Machine-learning estimates for known or invented materials

## HfTi10Ge2MoRu10 (space group P4/mmm)
ML-r2SCAN results
reflectance at the local minimum of the reflection spectrum: 55.0 %

## Pd3Te (space group Cmcm)
ML-r2SCAN results
reflectance at the local minimum of the reflection spectrum: 45.6 %

## Ir2ZnB2 (space group Cmmm)
ML-r2SCAN results
reflectance at the local minimum of the reflection spectrum: 39.4 %

## BaNiCuSb2 (space group I-4m2)
ML-r2SCAN results
reflectance at the local minimum of the reflection spectrum: 33.3 %

## Nd2BC (space group C2/m)
ML-r2SCAN+rVV10 results
reflectance at the local minimum of the reflection spectrum: 28.9 %

## Y6GaGe9Te12Ru5 (space group Fmmm)
ML-r2SCAN+rVV10 results
reflectance at the local minimum of the reflection spectrum: 42.9 %

## Y12Ta2V2P18Rh23 (space group Im-3m)
ML-r2SCAN results
reflectance at the local minimum of the reflection spectrum: 44.0 %

## MoGe3P5 (space group P-3)
ML-r2SCAN+rVV10 results
reflectance at the local minimum of the reflection spectrum: 37.6 %

## Y6PtAg5 (space group P3121)
ML-r2SCAN results
reflectance at the local minimum of the reflection spectrum: 30.6 %

## Mg3V3Mo7Pt18 (space group P4/mmm)
ML-r2SCAN results
reflectance at the local minimum of the reflection spectrum: 60.7 %

## Th2Tc3Co (space group C2/m)
ML-r2SCAN+rVV10 results
reflectance at the local minimum of the reflection spectrum: 58.9 %

## LaTiCoRu (space group P4mm)
ML-r2SCAN results
reflectance at the local minimum of the reflection spectrum: 53.3 %

## Ca2Ni3CuP4 (space group P-4m2)
ML-r2SCAN results
reflectance at the local minimum of the reflection spectrum: 26.3 %

## CaIr2Ag2B (space group C2/m)
ML-r2SCAN results
reflectance at the local minimum of the reflection spectrum: 44.8 %

## CaMg2Ir3 (space group P4/mmm)
ML-r2SCAN results
reflectance at the local minimum of the reflection spectrum: 47.1 %

## Ba2ZrGa2Cu2 (space group P-1)
ML-r2SCAN results
reflectance at the local minimum of the reflection spectrum: 42.0 %